AgCuLa2Te2S2 in Pm, No. 6 by ML-HSE06 -> estimated band-gap energy 1.51 eV
BiOI (001)/rhombohedral Ga2O3 (0001) by ML-r2SCAN+rVV10 with HSE06 band edges -> valence band offset E_v(film) − E_v(substrate) 0.03 eV
MgNiCoF6 in P-31c, No. 163 by ML-r2SCAN+U and HSE06 -> high-frequency relative permittivity 2.26
Rb3Tl3CaBr8 in R-3m, No. 166 by ML-HSE06 -> estimated band-gap energy 4.43 eV
4H SiC (11-20) grown on LiZnF3 (001) (Pnma) by ML-r2SCAN+rVV10 (remark: this method failed a lab check) -> W_sep 2.50 J/m²
Sr4Sm4Ga3AlO16 in P4mm, No. 99, (001) facet, from the bulk band edges by ML-HSE06 (remark: 4f levels left out) -> VBM depth below vacuum 5.10 eV
Rb2CaP2O6 in R-3m, No. 166, vacant O site by ML-HSE06 (remark: further charges may be stable) -> donor level (0/1+) above E_v 2.08 eV
TeO3 (01-12)/MgGeP2 (001) by ML-r2SCAN+rVV10 with HSE06 band edges -> valence band offset E_v(film) − E_v(substrate) -2.29 eV
Sc6CSe3 in P21/c, No. 14 by ML-r2SCAN -> bare plasma frequency ω_pl 1.60 eV
ScTi13In6N16 in R-3m, (0001) surface by ML-r2SCAN -> work function 3.90 eV
non-crystalline As62Te38 (at.%) by an ML model of a learned potential -> mass per unit volume 5.18 g/cc
YFe12Ag5W3 in P-3, No. 147 by ML-r2SCAN -> K_0 134 GPa
Fd-3m ZnGa2O4(110) on Im-3m Mo(110) by ML-r2SCAN+rVV10 (remark: this method failed a lab check) -> W_sep 2.70 J/m²
β-Al1.5In0.25Ga0.25O3/β-AlIn0.25Ga0.75O3 on β-Al0.75Ga1.25O3(−201) by an ML model of a dielectric-dependent hybrid + SOC (remark: this method failed a lab check) -> valence band offset E_v(first layer) − E_v(second layer) -0.13 eV
SrPtCu2 in Pmmn by ML-r2SCAN -> estimated band-gap energy 0.00 eV
non-crystalline (ZnO)0.51(GeO2)0.19(WO3)0.15(SiO2)0.15 by ML-r2SCAN with HSE06's shift (remark: a learned potential made the glass; this method failed a lab check) -> estimated Tauc optical gap 4.19 eV
CuAl2TlO4 in P1, No. 1, (110) facet by ML-r2SCAN -> surface energy per unit area 0.91 J/m²
Na2Pt3Pb5 in Cmc21, No. 36 by ML-PBEsol -> intrinsic resistivity at 300 K 75 μΩ cm
TeH7C8S in P21/c, No. 14 by ML-r2SCAN+rVV10 -> estimated band-gap energy 2.14 eV
YCrO3 (110)/SrHCl (001) by ML-r2SCAN+rVV10 with HSE06 band edges -> valence band offset E_v(film) − E_v(substrate) 0.31 eV
Ge in Cu at 500 K by ML-r2SCAN -> Gibbs free energy of grain boundary segregation -0.39 eV
TlUCl6 in R-3, No. 148, (11-20) facet by an ML model of the study of adsorption in HSE06 (starting from r2SCAN+rVV10's structures) -> CO adsorption energy (HSE06) 0.01 eV
SrCu2O2 in I41/amd, No. 141, interstitial Cu diffusion, ion charge: 1, path: the easiest by ML-r2SCAN on a learned potential's paths -> migration energy 0.04 eV
Rb2PdCl4 in P4/mmm, No. 123, Cl vacancy (Va_Cl) diffusion, ion charge: -1, path: the easiest by ML-r2SCAN+rVV10 on a learned potential's paths -> migration energy 0.57 eV